Machine-learning estimates, not calculations

Compound & Method & Remark & Result \\
\hline
Fm-3m Pd(110) on Pnma LaLuO3(100) & estimated r²SCAN+rVV10 & this method failed a lab check: work of separation & work of separation per unit area 1.62 J/m² \\
ScPt3(111)/Na3P(0001) & estimated r²SCAN+rVV10 & this method failed a lab check: work of separation & work of separation per unit area 0.97 J/m² \\
W2C(101)/SrMg2N2(0001) & estimated r²SCAN+rVV10 & this method failed a lab check: work of separation & work of separation per unit area 2.8 J/m² \\
Ti5Te4(100)/Ti3AlC(110) & estimated r²SCAN+rVV10 & - & work of separation per unit area 1.99 J/m² \\
Li2Te(110)/Na2HgO2(001) & estimated r²SCAN+rVV10 & - & work of separation per unit area 0.36 J/m² \\
SrCuAs(10-10)/Si(110) & estimated r²SCAN+rVV10 & - & work of separation per unit area 1.46 J/m² \\
W2C(111)/Nb(110) & estimated r²SCAN+rVV10 & - & work of separation per unit area 4.71 J/m² \\
NbAu2(11-20)/YGe3(010) & estimated r²SCAN+rVV10 & - & work of separation per unit area 3.45 J/m² \\
SrBi2O4(100)/Cu2ZnSiS4(010) & estimated r²SCAN+rVV10 & - & work of separation per unit area 0.35 J/m² \\
NbO(110)/ZrGe2(021) & estimated r²SCAN+rVV10 & - & work of separation per unit area 2.42 J/m² \\
NbIr(101)/PtGe(011) & estimated r²SCAN+rVV10 & - & work of separation per unit area 2.94 J/m² \\
SrNbO3(010)/ThTe(110) & estimated r²SCAN+rVV10 & - & work of separation per unit area 1.8 J/m² \\
Pm-3m TbHg(100) on Fm-3m SrS(100) & estimated r²SCAN+rVV10 & this method failed a lab check: work of separation & work of separation per unit area 0.93 J/m² \\
Ti(0001)/WB(112) & estimated r²SCAN+rVV10 & - & work of separation per unit area 5.15 J/m² \\
Nb4N5(001)/AuZn(100) & estimated r²SCAN+rVV10 & - & work of separation per unit area 1.89 J/m² \\
CoAl(110) on top of PtCoO2(01−12) (delafossite type) & estimated r²SCAN+rVV10 & this method has passed no lab check, and failed one on pairs that react & interface separation energy 2.89 J/m² \\
Fm-3m TiN(100) on Fm-3m Au(110) & estimated r²SCAN+rVV10 & - & work of separation per unit area 1.57 J/m² \\
FePt(100)/KCl(100) & estimated r²SCAN+rVV10 & this method failed a lab check: work of separation & work of separation per unit area 0.52 J/m² \\
hexagonal MoTe2(0001)/PbSe(110) & estimated r²SCAN+rVV10 & - & work of separation per unit area 0.39 J/m² \\
Cu(001) on top of NiGe(210) (MnP type) & estimated r²SCAN+rVV10 & this method has passed no lab check, and failed one on pairs that react & interface separation energy 2.61 J/m² \\
Pnma YCuS2(100) on P4/nmm BiOCl(001) & estimated r²SCAN+rVV10 & - & work of separation per unit area 0.41 J/m² \\
trigonal SiO2(10-10)/InOF(101) & estimated r²SCAN+rVV10 & - & work of separation per unit area 2.4 J/m² \\
NbIr3(111)/CdTe(111)A & estimated r²SCAN+rVV10 & this method failed a lab check: work of separation & work of separation per unit area 1.52 J/m² \\
Cr(110)/Ru(10-11) & estimated r²SCAN+rVV10 & - & work of separation per unit area 5.36 J/m² \\
NiSb(10-10)/Sr2TiO4(001) & estimated r²SCAN+rVV10 & this method failed a lab check: work of separation & work of separation per unit area 0.69 J/m² \\
I4/mmm Gd2BiO2(101) on Fm-3m Au(111) & estimated r²SCAN+rVV10 & - & work of separation per unit area 1.16 J/m² \\
PtO2(010)/RbI(110) & estimated r²SCAN+rVV10 & - & work of separation per unit area 0.4 J/m² \\
Cu2SnTe3(010)/CuInO2(01-12) & estimated r²SCAN+rVV10 & this method failed a lab check: work of separation & work of separation per unit area 0.79 J/m² \\
Ba2ZrO4(001)/AgGaS2(101) & estimated r²SCAN+rVV10 & - & work of separation per unit area 0.86 J/m² \\
Fd-3m HfMo2(111) on R-3m KLaTe2(0001) & estimated r²SCAN+rVV10 & this method failed a lab check: work of separation & work of separation per unit area 0.44 J/m² \\
Ni3Si(100)/TiAl(001) & estimated r²SCAN+rVV10 & - & work of separation per unit area 5.56 J/m² \\
Ag(001) on top of TiAl-terminated Ti3AlN(111) (antiperovskite type) & estimated r²SCAN+rVV10 & this method has passed no lab check, and failed one on pairs that react & interface separation energy 2.76 J/m² \\